These notes report only estimates from a machine-learned model of what the named methods would give, not calculations or measurements. Some random noise has been added.

Property: relaxed work of separation (impurity left on the energetically preferred surface); system: CuAu(101) deposited over Mn impurities at 6.5e14 cm⁻² on Si-terminated La2SiO5(010) (remark: not checked against measurements); surrogate r²SCAN value: 0.95 J m⁻².
Here the segregation energy (final minus initial energy as the dopant leaves the semiconductor interior for the best interface site) for an extra Pt atom between lattice sites at the Sb/Si(110) interface (remark: an idealized interface) is given by surrogate r²SCAN as -1.14 eV.
Density functional theory with surrogate r²SCAN puts the bulk-to-interface segregation energy for the Sn-on-Si substitution at the junction of Y2O3 and SiGe(001) (remark: an idealized interface; a learned potential made the glass) at about -0.1 eV.
System: PdSi (MnP type) on Si(110) with the N interstitial at the interface (remark: an idealized interface); functional: surrogate r²SCAN; dopant segregation energy (positive if the dopant prefers the semiconductor interior to every interface site): about -1.0 eV.
